Rough figures, taken from calculations and perturbed at random

formula  symmetry  case  method  remark  result
monoclinic HfO2  P21/c  Sr at a Hf site next to Ti substituting for Hf  approximate HSE06  -  binding energy of the -3 complex 0.09 eV
quartz (SiO2)  P3221  F_O-Ge_Si pair  approximate HSE06  the host may rearrange around F_O(0)  binding energy (positive if they attract) (between neutral defects) 1.92 eV
beta-Ga2O3  C2/m  vacant O site beside a Sn atom occupying a Ga site  approximate HSE06  at or just beyond a band edge in HSE06  transition level below conduction band (+1/-1) 0.2 eV
monoclinic ZrO2  P21/c  first-neighbour pair formed by a single Hf atom replacing Zr and Ti at a site normally held by Zr  approximate HSE06  -  transition level above valence band (+1/0) 0.59 eV
beta-SiC  -  N on C's site next to a vacancy of C  approximate HSE06  -  position of the 0/-1 level above the VBM 1.99 eV
silicon  -  In on Si's site next to interstitial O  approximate HSE06  -  thermodynamic charge transition level (+1/0) from the valence band -0.06 eV